# A fitted model's guesses for possibly hypothetical materials (not simulated directly)

We ran ML-r2SCAN+rVV10 on a learned potential's paths on S migration by the vacancy mechanism in AcYAsS [R3m] (path: the easiest) and found that its migration energy is 2.90 eV.
We ran ML-PBEsol on BaB$_{2}$C$_{2}$ [Pbam] and found that its formation energy is -0.26 eV/atom.
When monolayer MoTe$_{2}$ contacted by NiTe$_{2}$ is calculated with ML-r2SCAN+rVV10, the unrelaxed W$_{sep}$ is 0.31 J m-2.
We ran ML-r2SCAN+rVV10 on LiTlCu$_{8}$Te$_{6}$ [P$\bar{3}$m1] and found that its shear modulus G is 16.3 GPa.